ML-DFT-r2SCAN gives KLiZn2P2 (P-3m1) a valence-band hole effective mass of 0.5 m_0.
ML-r²SCAN+U predicts that Na4Ni2O5F7 (P2/m, #10) has a valence-band hole effective mass of 12 m_0.
ML-DFT-r2SCAN predicts that Li2La2MoW3O16 (P-1) has a valence-band hole effective mass of 9 m_0.
ML-DFT-r2SCAN gives Ag2Ti3O7 (P21/m, #11) a valence-band hole effective mass of 6 m_0.